Approximate values from a learned model for materials that may not exist (not calculations):

Q: What does ML-r²SCAN give for AlGaMo2Ni14V14 (space group P6_3/mmc)?
A: The figure of merit ρ0λ is 19.3 ×10⁻¹⁶ Ω m².

Q: What does ML-r2SCAN+rVV10 and PBEsol+U give for K2MnSiTe4 (space group I-42m)?
A: The absolute hydrostatic piezoelectric constant dh is 0.29 pC/N.